A fitted model's guesses for materials that may not exist.

Calculations on GaNi₃Pd₄Sr₂ (P4̄m2) with ML-r2SCAN meta-GGA yield a smallest eigenvalue of the unscreened plasma frequency tensor of 2.6 eV.
With ML-r2SCAN meta-GGA, we obtain for TiCrPd4 (Cmmm) a smallest eigenvalue of the unscreened plasma frequency tensor of 2.9 eV.
Calculations on Ga₂Ir₂ScCa (P3̄m1) with ML-r2SCAN meta-GGA yield a smallest eigenvalue of the unscreened plasma frequency tensor of 3.0 eV.
With ML-r2SCAN meta-GGA, we obtain for Rh₅Sn₃MnTi₁₅ (R3̄m) a smallest eigenvalue of the unscreened plasma frequency tensor of 1.7 eV.
With ML-r²SCAN+rVV10, we obtain for CuTe₂ (Cmcm) a smallest eigenvalue of the unscreened plasma frequency tensor of 4.1 eV.
With ML-r2SCAN meta-GGA, we obtain for YNi₃Ti₃ (P6₃/m) a smallest eigenvalue of the unscreened plasma frequency tensor of 1.7 eV.
Calculations on ScIrSn (P6̄2m) with ML-r2SCAN meta-GGA yield a smallest eigenvalue of the unscreened plasma frequency tensor of 2.5 eV.
Calculations on SiFe2Mn3 (P63/mmc) with ML-r2SCAN meta-GGA yield a smallest eigenvalue of the unscreened plasma frequency tensor of 2.3 eV.
Calculations on RhLa₂Ge₃ (Fmmm) with ML-r2SCAN meta-GGA yield a smallest eigenvalue of the unscreened plasma frequency tensor of 1.7 eV.
Calculations on Ga₂Mg₄La (Cmmm) with ML-r2SCAN meta-GGA yield a smallest eigenvalue of the unscreened plasma frequency tensor of 4.7 eV.
With ML-r2SCAN meta-GGA, we obtain for Ca2RhAuAl4 (Amm2) a smallest eigenvalue of the unscreened plasma frequency tensor of 3.7 eV.
With ML-r2SCAN meta-GGA, we obtain for AlGaZr₆ (P6̄m2) a smallest eigenvalue of the unscreened plasma frequency tensor of 2.0 eV.
Calculations on ZrPdRhCu (Pmmm) with ML-r2SCAN meta-GGA yield a smallest eigenvalue of the unscreened plasma frequency tensor of 2.7 eV.
With ML-r²SCAN+rVV10, we obtain for Cu₃Cr₃Sr₂Sb₂ (P2₁/m) a smallest eigenvalue of the unscreened plasma frequency tensor of 0.9 eV.
With ML-r2SCAN meta-GGA, we obtain for CoPd₃Ti₃ (Cmcm) a smallest eigenvalue of the unscreened plasma frequency tensor of 2.2 eV.
Calculations on Ni₅Pd₄As₄ (R3m) with ML-r2SCAN meta-GGA yield a smallest eigenvalue of the unscreened plasma frequency tensor of 2.9 eV.
With ML-r2SCAN meta-GGA, we obtain for ScCu (Cmcm) a smallest eigenvalue of the unscreened plasma frequency tensor of 3.2 eV.
Calculations on Cu₃La₄Si (Pmm2) with ML-r2SCAN meta-GGA yield a smallest eigenvalue of the unscreened plasma frequency tensor of 1.9 eV.
With ML-r2SCAN meta-GGA, we obtain for La₂GaGe₃Ir₂Pd₅ (Cmmm) a smallest eigenvalue of the unscreened plasma frequency tensor of 2.9 eV.
Calculations on Cu12Be3Si4 (I-43d) with ML-r2SCAN meta-GGA yield a smallest eigenvalue of the unscreened plasma frequency tensor of 3.8 eV.
With ML-r2SCAN meta-GGA, we obtain for Zn₄ScCa₂Ge₄ (Immm) a smallest eigenvalue of the unscreened plasma frequency tensor of 2.1 eV.
With ML-r2SCAN meta-GGA, we obtain for Sr₅S₂F₂ (C2/m) a smallest eigenvalue of the unscreened plasma frequency tensor of 1.1 eV.
Calculations on Sn₂AgMg₆ (C2/m) with ML-r2SCAN meta-GGA yield a smallest eigenvalue of the unscreened plasma frequency tensor of 4.9 eV.
Calculations on Ta5GeSi2 (I4/mcm) with ML-r2SCAN meta-GGA yield a smallest eigenvalue of the unscreened plasma frequency tensor of 3.9 eV.
Calculations on Au₂RuAg₃Al₂ (Pm) with ML-r2SCAN meta-GGA yield a smallest eigenvalue of the unscreened plasma frequency tensor of 4.0 eV.
With ML-r2SCAN meta-GGA, we obtain for Pd₃HoP (P4/nmm) a smallest eigenvalue of the unscreened plasma frequency tensor of 3.2 eV.
Calculations on Pd₂Ag₃Ni₃Ti₃La₆ (P4/mmm) with ML-r2SCAN meta-GGA yield a smallest eigenvalue of the unscreened plasma frequency tensor of 1.7 eV.
With ML-r²SCAN+rVV10, we obtain for Yb2ZnSeS3 (C2/m) a smallest eigenvalue of the unscreened plasma frequency tensor of 0.4 eV.
With ML-r2SCAN meta-GGA, we obtain for Mg₄Ge₃Ni₂ (C2/m) a smallest eigenvalue of the unscreened plasma frequency tensor of 3.5 eV.
Calculations on Ga₅Ir (Cmmm) with ML-r2SCAN meta-GGA yield a smallest eigenvalue of the unscreened plasma frequency tensor of 4.6 eV.
Calculations on IrCoSc₄ (C2/c) with ML-r2SCAN meta-GGA yield a smallest eigenvalue of the unscreened plasma frequency tensor of 1.6 eV.
Calculations on PbNb₅Zr₂ (P4/mmm) with ML-r2SCAN meta-GGA yield a smallest eigenvalue of the unscreened plasma frequency tensor of 3.8 eV.